Machine-learning estimates, not calculations

With estimated r²SCAN+rVV10, we obtain for Cmcm MgTi2O5(110) on P212121 ZnO2H2(001) a W_sep of 1.36 J/m².
With estimated r²SCAN+rVV10, we obtain for R-3m Bi(01-12) on Fm-3m ZrN(100) a W_sep of 1.37 J/m².
Calculations on I4/mmm TaNi2(112) on Fm-3m KCl(100) with estimated r²SCAN+rVV10 (remark: this method failed a lab check: work of separation) yield a W_sep of 1.25 J/m².
Calculations on the cubic TaC(100)/rhombohedral La2GeI2(0001) interface with estimated r²SCAN+rVV10 (remark: this method failed a lab check: work of separation) yield a W_sep of 0.44 J/m².
With estimated r²SCAN+rVV10, we obtain for the orthorhombic Cu3Sn(001)/tetragonal Ba2ZnN2(001) interface (remark: this method failed a lab check: work of separation) a W_sep of 1.27 J/m².
With estimated r²SCAN+rVV10, we obtain for the orthorhombic CaAg(010)/cubic Cu3Au(111) interface a W_sep of 2.05 J/m².
Calculations on I4/mcm Mo5Si3(100) on P-31c Ti3O(10-10) with estimated r²SCAN+rVV10 yield a W_sep of 4.27 J/m².
With estimated r²SCAN+rVV10, we obtain for the RuAl(110)–Sn-terminated Zr2SnC(0001) interface (remark: this method has passed no lab check, and failed one on pairs that react) a W_sep of 3.29 J/m².